A fitted model's guesses for materials that may not exist (not simulated directly)

According to ML-r2SCAN+rVV10, Cs6BaCe3Mg2Se12 (Pmm2, #25) has a CBM effective mass of 39 m0.